Task: estimate the ML-r2SCAN+U result for Mo3OF5 (space group C2/m).
Answer: Poisson's ratio (μ) 0.36